Estimated by a model fitted to DFT

Ag(111) on rock salt-type NbN(110) was studied in ML-estimated r2SCAN+rVV10 (remark: this method has passed no lab check, and failed one on pairs that react), where its ideal work of separation (W_sep) equals 2.39 J/m2. Within ML-estimated r2SCAN+rVV10, Cmme Pb2OClF(111) on P-421m BaS3(100) is found to have a separation work of 0.62 J/m2. Im-3m W(110) on P63mc CdS(10-10) was studied in ML-estimated r2SCAN+rVV10 (remark: this method failed a lab check: work of separation), where its separation work equals 1.97 J/m2. P-1 HfZrO4(001) [baddeleyite (001)] on Pnma YScO3(110) was studied in ML-estimated r2SCAN+rVV10, where its separation work equals 2.53 J/m2. Within ML-estimated r2SCAN+rVV10, cubic ThN(100) deposited on monoclinic Ir₄Si₅(001) is found to have a separation work of 2.66 J/m2. Within ML-estimated r2SCAN+rVV10, hexagonal Zr(0001) deposited on orthorhombic CrB₄(100) is found to have a separation work of 5.66 J/m2. Within ML-estimated r2SCAN+rVV10, hexagonal NbSi₂(101̄0) deposited on cubic Ta(110) is found to have a separation work of 5.26 J/m2. Within ML-estimated r2SCAN+rVV10, Ga(010) on HfSiO4(101) (zircon structure) (remark: this method failed a lab check: a work of adhesion's change between two substrates) is found to have an ideal work of separation (W_sep) of 1.09 J/m2. Within ML-estimated r2SCAN+rVV10, cubic Nb(111) deposited on hexagonal Pm(0001) is found to have a separation work of 2.86 J/m2. Within ML-estimated r2SCAN+rVV10, Pm-3m NdB6(111) on Pmn21 Cu2ZnSiS4(110) (remark: this method failed a lab check: work of separation) is found to have a separation work of 0.7 J/m2. Within ML-estimated r2SCAN+rVV10, cubic VIr₃(100) deposited on monoclinic LaNbO₄(110) (remark: this method failed a lab check: work of separation) is found to have a separation work of 1.42 J/m2. hexagonal NiSb(101̄0) deposited on hexagonal Hf₂S(101̄0) was studied in ML-estimated r2SCAN+rVV10, where its separation work equals 1.3 J/m2. Within ML-estimated r2SCAN+rVV10, monoclinic InTaO₄(110) deposited on rhombohedral LaAlO₃(112̄0) is found to have a separation work of 1.7 J/m2. Within ML-estimated r2SCAN+rVV10, Ir(111) on sinoite-type Si₂N₂O(010) (remark: this method failed its lab check) is found to have an ideal work of separation (W_sep) of 2.32 J/m2. Within ML-estimated r2SCAN+rVV10, cubic VIr₃(100) deposited on orthorhombic SrBi₂Ta₂O₉(100) (remark: this method failed a lab check: work of separation) is found to have a separation work of 3.68 J/m2. cubic BaMoO₃(110) deposited on cubic Mo₃Ga(110) was studied in ML-estimated r2SCAN+rVV10, where its separation work equals 2.48 J/m2.